Rough figures, taken from calculations and perturbed at random

approximate HSE06 run on HfZrO4 (Pc), Sr replacing a Hf atom next to Sr on the Hf site, an ordered alloy (remark: the host may rearrange around Sr_Hf–Sr_Hf(0)) finished: fixed-charge binding energy (q = 0) = 1.14 eV